Machine-learning estimates for known or invented materials:

ML-HSE06 run on Sr4Al6O13 [Iba2] finished: predicted band gap = 4.8 eV
ML-DD-r2SCANH with spin-orbit coupling run on InRuO₄ [Fm-3c] finished: predicted band gap = 1.4 eV
ML-HSE06 run on Ca₂YAgSe₄ [P2/m] finished: predicted band gap = 1.9 eV
ML-HSE06 run on Sr8MgMn3Ge8O4S24 [I-4] finished: predicted band gap = 3.5 eV
ML-HSE06 run on Ca7Ga14CoH57 [R-3m] finished: predicted band gap = 3.6 eV
ML-HSE06 run on Ni₂CoSe₂ [Imma] finished: predicted band gap = 0.0 eV
ML-HSE06 run on SrMgBiI [P-3m1] finished: predicted band gap = 1.7 eV
ML-HSE06 run on NbIrCuIn [F-43m] finished: predicted band gap = 0.6 eV